Learned estimates of DFT results for possibly hypothetical materials (not simulated directly)

SnH5Ce2RuO3 [Cc] by ML-r²SCAN+rVV10 and r²SCAN => largest thickness coupling k2 1.78 %